Please note that all values here are machine-learned estimates of the indicated method's results, not actual calculations or measurements. Some random noise has been added.

Using surrogate HSE, we find that the Eb for neutral pair from neutral constituents (positive means attraction) for the complex formed by a Na atom occupying a Si lattice site and a vanadium interstitial defect in zincblende Si₀.₅Ge₀.₅ (chemically ordered alloy) is 2.32 eV.
The surrogate r²SCAN result for the interfacial segregation energy (energy at the preferred interface site, taking the semiconductor interior as zero) of an interstitial vanadium atom located at the germanium(111)/Ti2Pd boundary (remark: an idealized interface) is -2.28 eV.
Surrogate HSE predicts the binding energy (positive if they attract) (between neutral defects) for a Hf interstitial defect complexed with a Ta interstitial defect in cubic boron monoarsenide to be 1.86 eV.
The work of separation that surrogate r²SCAN+rVV10 assigns to the yttrium(0001)/tantalum nitride (10-11) (ε-TaN structure) interface with fluorine at an areal density of 3.6 nm^-2 (remark: this method has passed no lab check, and failed one on pairs that react) is 3.0 J/m^2.
As for Cr on Si's site next to Li on Ge's site in zinc-blende SiGe (F-43m, an ordered alloy), the E_bind (energy released on pairing) for neutral pair from neutral constituents with surrogate HSE comes out at 1.8 eV.
Our surrogate HSE estimate of the association energy (energy released on pairing, with all species neutral) for the nearest-neighbour pair of one oxygen atom in place of a host Se atom and the platinum-on-W substitution in monolayer tungsten diselenide is 0.2 eV.
In the surrogate r²SCAN description of sulfur at an interstitial site at the interface between magnesium (hcp) and silicon(111) (remark: an idealized interface), the bulk-to-interface segregation energy is -5.0 eV.
As for the titanium interstitial in the interfacial region of ScIr/silicon(110) (remark: an idealized interface), the interfacial segregation energy with surrogate r²SCAN comes out at -1.5 eV.
The surrogate r²SCAN data give the dopant segregation energy for a substitutional phosphorus atom where platinum monogermanide meets silicon(100) (remark: an idealized interface) as -0.80 eV.
Q: What is the surrogate HSE defect-pair binding energy (all species neutral, positive for attraction) for one gold atom adsorbed on the sheet as a nearest neighbour of one niobium atom adsorbed on the sheet in monolayer molybdenum ditelluride? A: about 2.04 eV.
Surrogate HSE neutral-state binding energy for oxygen substituting for Mo and an empty Te lattice site in adjacent positions in the monolayer molybdenum ditelluride lattice: 2.75 eV.
Question: For the iridium(001)/yttrium oxide (110) (bixbyite type) interface after the addition of sulfur at an areal density of 2.5 nm^-2 (remark: this method failed a lab check: a work of adhesion's change between two substrates), what is the work of separation after relaxation in surrogate r²SCAN+rVV10? Answer: 1.5 J/m^2.
